Estimated by a model fitted to DFT

When the tetragonal TeO₂(101)/cubic PbTe(100) interface is calculated with ML-estimated r²SCAN+rVV10, the work of separation is 0.5 J/m².
We ran ML-estimated r²SCAN+rVV10 on the cubic YH₂(111)/tetragonal Ni₂B(211) interface and found that its work of separation is 2.6 J/m².
When the tetragonal Zr₂Ni(110)/cubic BaO(100) interface is calculated with ML-estimated r²SCAN+rVV10 (remark: this method failed a lab check: work of separation), the work of separation is 1.8 J/m².
We ran ML-estimated r²SCAN+rVV10 on the hexagonal Re(101̄0)/fcc Pt(100) interface and found that its work of separation is 5.7 J/m².
When the B2 HoRh(110)/C15 MgCu₂(100) interface is calculated with ML-estimated r²SCAN+rVV10, the work of separation is 2.6 J/m².
When the tetragonal Ti₄O₅(100)/C15 PrMg₂(100) interface is calculated with ML-estimated r²SCAN+rVV10, the work of separation is 2.3 J/m².
When the hexagonal TaSi₂(101̄0)/body-centered tetragonal In(001) interface is calculated with ML-estimated r²SCAN+rVV10, the work of separation is 2 J/m².
We ran ML-estimated r²SCAN+rVV10 on the cubic C(110)/orthorhombic Sr₃GeO(001) interface and found that its work of separation is 1.5 J/m².
When the cubic Co₂MnSi(110)/orthorhombic BaMgF₄(010) interface is calculated with ML-estimated r²SCAN+rVV10 (remark: this method failed a lab check: work of separation), the work of separation is 0.6 J/m².
We ran ML-estimated r²SCAN+rVV10 on P4/mcc NbTe4(100) on C2/m HgCdO2(100) (remark: this method failed a lab check: work of separation) and found that its work of separation is 0.5 J/m².
When the cubic Ba₃SnO(100)/cubic Ir₃Ge₇(100) interface is calculated with ML-estimated r²SCAN+rVV10, the work of separation is 1.9 J/m².
When the tetragonal Ti₄O₅(001)/cubic MgPd(110) interface is calculated with ML-estimated r²SCAN+rVV10, the work of separation is 1.7 J/m².
When the δ-NbN(100)/tetragonal CoSn₂(101) interface is calculated with ML-estimated r²SCAN+rVV10, the work of separation is 1.4 J/m².
We ran ML-estimated r²SCAN+rVV10 on Imma BaPbO3(100) on Pna21 BiInO3(010) and found that its work of separation is 2.3 J/m².
When the hexagonal PtSb(101̄1)/cubic Pd₁₃Te₃(100) interface is calculated with ML-estimated r²SCAN+rVV10, the work of separation is 2.6 J/m².
When Im-3m Ta(111) on I4/mmm Pr2O2Te(101) is calculated with ML-estimated r²SCAN+rVV10 (remark: this method failed a lab check: work of separation), the work of separation is 1.8 J/m².